Formula & Symmetry & Method & Formation energy per atom [eV/atom] \\
\hline
orthorhombic barium lanthanum scandium oxide (BaLaSc₃O₇) & Cmm2 & ML-r2SCAN meta-GGA & -3.69 \\
monoclinic intermetallic MnMo₄In & C2/m & ML-r2SCAN meta-GGA & 0.11 \\
Tl2TeO(O2)In4 & Cmc21 & ML-r²SCAN+rVV10 & -0.96 \\
cubic barium cobalt molybdenum oxide (Ba₂CoMoO₆) & Fm3̄m & ML-r²SCAN+U & -2.52 \\
monoclinic CsGa₂SiAuS₆ & C2/m & ML-r²SCAN+rVV10 & -0.86 \\
rhombohedral KDyZrFeS₄ & R3̄m & ML-r2SCAN meta-GGA & -1.68 \\
CaZn4S5 & R3m & ML-r²SCAN+rVV10 & -1.17 \\
tetragonal intermetallic Mg₄Pd₅Ba & P4/mmm & ML-r2SCAN meta-GGA & -0.62 \\